junction between Ba$_{0.5}$Pb$_{0.5}$Hf$_{0.75}$Ti$_{0.25}$O$_{3}$ and Ca$_{0.5}$Ba$_{0.5}$HfO$_{3}$, pseudomorphic on SrTiO$_{3}$(001) by an ML model of a dielectric-dependent hybrid + spin-orbit coupling (remark: this method failed a lab check) -> conduction band step from the first layer to the second layer 1.37 eV
CaBi4Te7 (P-3m1) by ML-r2SCAN -> effective mass of electrons 0.256 m0
ZnS0.125Te0.875/MgSe0.75Te0.25 on InAs0.3125P0.6875(110) by ML-HSE06 + spin-orbit coupling (remark: this method failed a lab check) -> conduction band step from the first layer to the second layer -0.10 eV
BeGa2GeN4 (Pna21) by ML-r2SCAN -> isotropic average of the lattice thermal conductivity tensor at 300 K without isotopic disorder (phonon Boltzmann equation, r2SCAN meta-GGA) 68 W m⁻¹ K⁻¹
CaGeO$_{3}$ (100) surface (No. 12) by ML-r2SCAN -> VBM depth below vacuum 6.70 eV
Hg$_{3}$SeS$_{2}$ (No. 9), point defect V$_{Se}$ by ML-HSE06 (remark: further charges may be stable) -> (0/-1) defect level above the top of the valence band 0.57 eV
RaEu$_{4}$Si$_{3}$O$_{13}$ (No. 173) by ML-r2SCAN -> estimated band-gap energy 0.39 eV
In0.5Al0.5As0.3125P0.6875/Al0.625Ga0.375As0.875Sb0.125 on GaAs(110) by ML-HSE06 + spin-orbit coupling (remark: this method failed a lab check) -> conduction band step from the first layer to the second layer 0.09 eV
1L-antimonene supported on NiSi$_{2}$ (111) by ML-r²SCAN+rVV10 -> unrelaxed work of separation W$_{sep}$ 0.79 J/m2
Rh$_{2}$Ru$_{4}$IrLa$_{8}$Li (No. 146) by ML-r2SCAN -> shear modulus of elasticity 21.5 GPa
amorphous (TeO$_{2}$)$_{0.721}$(Nb$_{2}$O$_{5}$)$_{0.163}$(PbO)$_{0.116}$ by ML-r2SCAN (remark: a learned potential made the glass) -> low-frequency dielectric constant 25.7
MoIr$_{4}$Ge$_{3}$ (No. 146) by ML-r²SCAN, from the Fermi surface -> average Drude plasma frequency 2.07 eV